Machine-learning estimates for possibly hypothetical materials (not simulated directly):

With ML-r2SCAN+rVV10, we obtain for TiRuS3 (space group C2/m) a predicted band gap of 0.00 eV.